Machine-learning estimates, not calculations

formula & space group & system & theory & remark & result \\
\hline
ordered zinc blende SiGe & F$\bar{4}$3m, cubic & interstitial Ni (Ni$_{\mathrm{i}}$) diffusion, q = +1 & estimated r2SCAN meta-GGA & - & migration barrier 0.33 eV \\
ferroelectric orthorhombic HfO$_2$ & - & defect pair of a Zr atom occupying a Hf lattice site and Fe in an interstitial position & surrogate HSE06 hybrid DFT & - & binding energy (positive if they attract) (Zr_Hf(0) + Fe_i(+3) → Zr_Hf–Fe_i(+3)) 0.01 eV \\
rhombohedral perovskite LaAlO$_3$ & - & defect pair of Cu in an interstitial position and vanadium in an interstitial position & ML-predicted HSE06 hybrid DFT & - & binding energy (positive if they attract) (Fermi level at mid-gap) 0.13 eV \\
InGaZnO4 & P2/m & Fe on Ga's site next to W on Zn's site, an ordered alloy & ML-estimated HSE06 hybrid DFT & shallow levels aren't counted & transition level above valence band (+4/+3) 1.19 eV \\
zinc blende GaAs & - & defect pair of a Sc atom occupying a Ga lattice site and the As vacancy & ML-estimated HSE06 hybrid DFT & - & binding energy (positive if they attract) (Sc_Ga(0) + v_As(+1) → Sc_Ga–v_As(+1)) 0.51 eV \\
bixbyite In$_2$O$_3$ & - & defect pair of a C atom occupying an O lattice site and a S atom occupying an O lattice site & surrogate HSE06 hybrid DFT & - & binding energy (positive if they attract) (C_O(+2) + S_O(0) → C_O–S_O(+2)) 0.86 eV \\
cubic InP & F$\bar{4}$3m, cubic & defect pair of a B atom occupying an In lattice site and Cu in an interstitial position & estimated HSE06 hybrid DFT & - & binding energy (positive if they attract) (B_In(0) + Cu_i(+1) → B_In–Cu_i(+1)) 0.19 eV \\
ceria (CeO$_2$) & - & defect pair of a C atom occupying an O lattice site and Na in an interstitial position & estimated HSE06 hybrid DFT & shallow levels aren't counted & transition level above valence band (+5/+3) 2.19 eV \\
rhombohedral YOF & R$\bar{3}$m, rhombohedral & interstitial Hf (Hf$_{\mathrm{i}}$) diffusion, q = 0 & surrogate r2SCAN meta-GGA & - & migration barrier 1.8 eV \\
AlN & P63mc & P migration by the vacancy mechanism, wurtzite, on Al's site, paired with a vacancy of Al, charge -1 & ML-estimated HSE06 hybrid DFT & - & migration barrier 3.58 eV \\
cubic BN & - & defect pair of a C atom occupying a B lattice site and F in an interstitial position & surrogate HSE06 hybrid DFT & shallow levels aren't counted & transition level above valence band (+1/0) 0.6 eV \\
alpha-quartz SiO$_2$ & - & defect pair of a Fe atom occupying a Si lattice site and a P atom occupying a Si lattice site & surrogate HSE06 hybrid DFT & shallow levels aren't counted & transition level below conduction band (+1/0) 6.6 eV \\
4H-SiC & P6$_3$mc, hexagonal & defect pair of a Ge atom occupying a C lattice site and an O atom occupying a C lattice site & ML-predicted HSE06 hybrid DFT & - & binding energy (positive if they attract) (Ge_C(0) + O_C(0) → Ge_C–O_C(0)) 0.92 eV \\
2H-WS$_2$ & P6$_3$/mmc, hexagonal & defect pair of a Re atom occupying a W lattice site and an Y atom occupying a W lattice site & surrogate HSE06 hybrid DFT & - & binding energy (positive if they attract) (Re_W(+1) + Y_W(-1) → Re_W–Y_W(0)) 0.63 eV \\
baddeleyite (ZrO$_2$) & - & defect pair of a Cd atom occupying a Zr lattice site and a P atom occupying a Zr lattice site & ML-predicted HSE06 hybrid DFT & shallow levels aren't counted & transition level above valence band (0/-1) 1.12 eV \\
diamond cubic Si & Fd-3m & Pd on Si's site next to Pd on Si's site & surrogate HSE06 hybrid DFT & - & binding energy (positive if they attract) (Fermi level at the conduction band's bottom) 1.04 eV \\
alpha-Ge & - & defect pair of a substitutional B impurity and a substitutional Cl impurity & estimated HSE06 hybrid DFT & - & binding energy (positive if they attract) (B_Ge(-1) + Cl_Ge(+2) → B_Ge–Cl_Ge(+1)) 0.58 eV \\
rutile SnO2 & P42/mnm & W on Sn's site next to interstitial Fe & ML-predicted HSE06 hybrid DFT & shallow levels aren't counted & transition level above valence band (+1/0) 2.8 eV \\
anatase TiO2 & I41/amd & Li on Ti's site next to Te on O's site & ML-estimated HSE06 hybrid DFT & shallow levels aren't counted & transition level above valence band (+1/-1) 2.16 eV \\
α-Al$_2$O$_3$ & R$\bar{3}$c, rhombohedral & defect pair of a Cl atom occupying an O lattice site and a Sn atom occupying an Al lattice site & ML-estimated HSE06 hybrid DFT & - & binding energy (positive if they attract) (Cl_O(+1) + Sn_Al(-1) → Cl_O–Sn_Al(0)) 0.99 eV \\
ordered zinc blende InGaAs$_2$ & P$\bar{4}$m2, tetragonal & interstitial Ti (Ti$_{\mathrm{i}}$) diffusion, q = +4 & ML-HSE06 hybrid DFT & - & migration barrier 1.53 eV \\
bixbyite Sc$_2$O$_3$ & Ia$\bar{3}$, cubic & interstitial Ba (Ba$_{\mathrm{i}}$) diffusion, q = +2 & ML-predicted r2SCAN meta-GGA & - & migration barrier 2.02 eV \\
zinc blende ZnSe & F$\bar{4}$3m, cubic & interstitial Pd (Pd$_{\mathrm{i}}$) diffusion, q = 0 & ML-predicted r2SCAN meta-GGA & - & migration barrier 0.45 eV \\
wurtzite GaN & P63mc & P on N's site next to interstitial Cu & surrogate HSE06 hybrid DFT & - & binding energy (positive if they attract) (P_N(0) + Cu_i(+1) → P_N–Cu_i(+1)) 0.31 eV \\
zircon-type HfSiO$_4$ & - & defect pair of a Cd atom occupying a Si lattice site and a Fe atom occupying a Hf lattice site & ML-estimated HSE06 hybrid DFT & shallow levels aren't counted & transition level above valence band (+1/0) 0.65 eV \\
rutile GeO$_2$ & - & defect pair of a Cd atom occupying a Ge lattice site and a Ti atom occupying a Ge lattice site & ML-estimated HSE06 hybrid DFT & - & binding energy (positive if they attract) (between neutral defects) 0.27 eV \\
monoclinic HfZrO$_4$ & Pc, monoclinic & defect pair of a B atom occupying a Hf lattice site and a Si atom occupying a Hf lattice site, alloy in an ordered configuration & surrogate HSE06 hybrid DFT & - & binding energy (positive if they attract) (B_Hf(0) + Si_Hf(0) → B_Hf–Si_Hf(0)) 0.94 eV \\
zinc blende GaP & F$\bar{4}$3m, cubic & defect pair of a C atom occupying a P lattice site and a Ta atom occupying a Ga lattice site & surrogate HSE06 hybrid DFT & - & binding energy (positive if they attract) (C_P(-1) + Ta_Ga(+1) → C_P–Ta_Ga(0)) 0.56 eV \\
wurtzite ZnO & P6$_3$mc, hexagonal & defect pair of a Cl atom occupying an O lattice site and a Mg atom occupying a Zn lattice site & ML-estimated HSE06 hybrid DFT & - & binding energy (positive if they attract) (Cl_O(+1) + Mg_Zn(0) → Cl_O–Mg_Zn(+1)) -0.11 eV \\
cubic Y$_2$O$_3$ & - & defect pair of a W atom occupying an Y lattice site and interstitial O & ML-predicted HSE06 hybrid DFT & - & binding energy (positive if they attract) (W_Y(+3) + O_i(0) → W_Y–O_i(+3)) 0.25 eV \\
C & Fd-3m & As on C's site next to interstitial N & surrogate HSE06 hybrid DFT & - & binding energy (positive if they attract) (Fermi level at the valence band's top) -0.88 eV \\
La2O3 & P-3m1 & As migration by the interstitial mechanism, hexagonal, charge +5 & ML-r2SCAN meta-GGA & - & migration barrier 1.97 eV \\